Surrogate-model predictions for materials that may not exist (not first-principles results)

Compound & Symmetry & System & Theory & Defect formation energy [eV] \\
\hline
GaSbO4 & P3121 & neutral Sb vacancy, Sb-rich & ML-DFT (r2SCAN) & 9.7 \\
K3CsTa3O5 & P-1 & neutral O monovacancy, O-rich limit & ML-DFT (r2SCAN) & 6.2 \\
Ac2CrO6 & C2/c & neutral Cr monovacancy, Cr-rich limit & ML-DFT (r2SCAN) & 10.8 \\
SrAl12O19 & P6_3mc & neutral Sr monovacancy, Sr-rich limit & ML-DFT (r2SCAN) & 10.5 \\
MgTaSbO6 & Pbcn & neutral Mg monovacancy, Mg-rich limit & ML-DFT (r2SCAN) & 10.4 \\
NiV4S8 & C2/m & neutral S monovacancy, S-rich limit & ML-DFT (r2SCAN) & 1.9 \\
Hf5C2 & P4_12_12 & neutral C monovacancy, C-rich limit & ML-DFT (r2SCAN) & 2.8 \\
LiMoN2 & R3m & neutral Li vacancy, Li-rich & ML-DFT (r2SCAN) & 1.7 \\
Ag2CdGeSe4 & Pmn21 & neutral Ag vacancy, Ag-rich & ML-DFT (r2SCAN) & 0.4 \\
GeO2 & P4_2/mnm & neutral O monovacancy, O-rich limit & ML-r2SCAN+U & 5.2 \\
BaZnGe & Pnma & neutral Ba monovacancy, Ba-rich limit & ML-DFT (r2SCAN) & 2.6 \\
CdHgTe2WSe3 & Pmn2_1 & neutral Cd monovacancy, Cd-rich limit & ML-r2SCAN+rVV10 & 2.1 \\
MnSn6 & Cmcm & neutral Sn monovacancy, Sn-rich limit & ML-DFT (r2SCAN) & 0.5 \\
Ru2Sb3 & P-4c2 & neutral Ru monovacancy, Ru-rich limit & ML-DFT (r2SCAN) & 1.0 \\
SrPt & Cmcm & neutral Pt monovacancy, Pt-rich limit & ML-DFT (r2SCAN) & 1.3 \\
Zr2ON2 & P1 & neutral O monovacancy, O-rich limit & ML-DFT (r2SCAN) & 6.1 \\